TlNbPuO6 (space group Cm) was studied in ML-r2SCAN, where its predicted SOC-corrected minimum direct gap equals 1.10 eV.
Rb2TlFeS4 (space group I-4) was studied in ML-r2SCAN, where its predicted SOC-corrected minimum direct gap equals 1.35 eV.
Within ML-HSE06, Ca2InTaO6 (space group Fm-3m) is found to have a predicted SOC-corrected minimum direct gap of 5.53 eV.
Within ML-r2SCAN, K2BaTh2Mo6O24 (space group P-1) is found to have a predicted SOC-corrected minimum direct gap of 3.78 eV.